Surrogate-model predictions

the cubic FeNi₃ (110)/cubic BaNbO₃ (100) interface was studied in ML-estimated r²SCAN+rVV10, where its work of separation equals 2.7 J/m².
Within ML-estimated r²SCAN+rVV10, the cubic ScPt₃ (111)/trigonal PtSe₂ (0001) interface is found to have a work of separation of 1.6 J/m².
Within ML-estimated r²SCAN+rVV10, the orthorhombic Ag₂GeS₃ (100)/tetragonal Ca₄Bi₂O (001) interface is found to have a work of separation of 1 J/m².
Within ML-estimated r²SCAN+rVV10, P42/mnm RuO2(100) on Cmcm NiB(111) is found to have a work of separation of 2 J/m².
the cubic Ag (111)/cubic ZrMo₂ (111) interface was studied in ML-estimated r²SCAN+rVV10, where its work of separation equals 3 J/m².
P-3c1 Mg4Ta2O9(0001) on R-3c TeO3(0001) was studied in ML-estimated r²SCAN+rVV10, where its work of separation equals 1.9 J/m².
Within ML-estimated r²SCAN+rVV10, Pm-3m FeCo(110) on I4/mmm La2O2Te(101) (remark: this method failed a lab check: work of separation) is found to have a work of separation of 1 J/m².
Within ML-estimated r²SCAN+rVV10, the tetragonal CdSnP₂ (100)/cubic PtP₂ (100) interface is found to have a work of separation of 1.4 J/m².
the cubic Na (111)/tetragonal TiAlN₂ (001) [rock salt (100)] interface was studied in ML-estimated r²SCAN+rVV10, where its work of separation equals 0.5 J/m².
the tetragonal Pd₄S (100)/hexagonal Co (0001) interface was studied in ML-estimated r²SCAN+rVV10, where its work of separation equals 3.3 J/m².
the monoclinic NbAs₂ (001)/tetragonal Mn₂Au (001) interface was studied in ML-estimated r²SCAN+rVV10, where its work of separation equals 3.2 J/m².
the orthorhombic FeP₂ (010)/hexagonal ZnO (10-10) interface was studied in ML-estimated r²SCAN+rVV10, where its work of separation equals 1.2 J/m².
Pm-3n Nb3Ge(110) on Cmcm CaTi2O4(001) was studied in ML-estimated r²SCAN+rVV10, where its work of separation equals 2.3 J/m².
Within ML-estimated r²SCAN+rVV10, the orthorhombic Na₂S₅ (011)/cubic CaO (100) interface is found to have a work of separation of 0.3 J/m².
the tetragonal Cs₂HgO₂ (110)/orthorhombic LiC (101) interface was studied in ML-estimated r²SCAN+rVV10, where its work of separation equals 0.7 J/m².
the cubic CoSi (110)/orthorhombic BeAl₂O₄ (010) interface was studied in ML-estimated r²SCAN+rVV10 (remark: this method failed a lab check: work of separation), where its work of separation equals 1.1 J/m².
the hexagonal WC (10-10)/orthorhombic IrGe (011) interface was studied in ML-estimated r²SCAN+rVV10, where its work of separation equals 2.9 J/m².
Pm-3m MgAg(100) on P63/mmc Tc(10-10) was studied in ML-estimated r²SCAN+rVV10, where its work of separation equals 2.9 J/m².
the rhombohedral B (10-11)/rhombohedral Bi₂Te₃ (0001) interface was studied in ML-estimated r²SCAN+rVV10, where its work of separation equals 1.5 J/m².
Within ML-estimated r²SCAN+rVV10, the cubic MgPd (111)/cubic LaMg₃ (111) interface is found to have a work of separation of 2.8 J/m².
the hexagonal WC (10-11)/monoclinic Pt₃Si (11-1) interface was studied in ML-estimated r²SCAN+rVV10, where its work of separation equals 4.3 J/m².
Within ML-estimated r²SCAN+rVV10, the orthorhombic Ru₂Si (010)/cubic InP (110) interface (remark: this method failed a lab check: work of separation) is found to have a work of separation of 2.5 J/m².
Within ML-estimated r²SCAN+rVV10, Al (001) bonded to Al-terminated LiAlO₂ (101) (remark: this method failed a lab check: a work of adhesion's change between two substrates) is found to have a work of separation of 1.3 J/m².
Within ML-estimated r²SCAN+rVV10, Fm-3m TiN(100) on F-43m CuI(100) (remark: this method failed a lab check: work of separation) is found to have a work of separation of 0.7 J/m².
Within ML-estimated r²SCAN+rVV10, Im-3m W(110) on Fm-3m ScSe(100) is found to have a work of separation of 2.1 J/m².
Within ML-estimated r²SCAN+rVV10, K (110) bonded to Ti-terminated Ti₅Si₃ (10−11) (remark: this method has passed no lab check, and failed one on pairs that react) is found to have a work of separation of 0.9 J/m².
P4/mmm TiAl(101) on Fd-3m ZnGa2O4(110) was studied in ML-estimated r²SCAN+rVV10 (remark: this method failed a lab check: work of separation), where its work of separation equals 2.7 J/m².
Within ML-estimated r²SCAN+rVV10, the cubic Cs (110)/tetragonal Hf₂Si (211) interface is found to have a work of separation of 0.7 J/m².
Within ML-estimated r²SCAN+rVV10, Ti (0001) bonded to CoSi₂ (110) (remark: this method has passed no lab check, and failed one on pairs that react) is found to have a work of separation of 4.6 J/m².
Within ML-estimated r²SCAN+rVV10, Pnma Cr3C2(001) on I-42d ZnCN2(100) (remark: this method failed a lab check: work of separation) is found to have a work of separation of 1.5 J/m².
Ni(001) on GeO2(101) (rutile structure) was studied in ML-estimated r²SCAN+rVV10 (remark: this method failed a lab check: a work of adhesion's change between two substrates), where its work of separation equals 2.2 J/m².
Within ML-estimated r²SCAN+rVV10, Fd-3m YPt2(100) on P4/nmm AgLaOS(102) (remark: this method failed a lab check: work of separation) is found to have a work of separation of 1.8 J/m².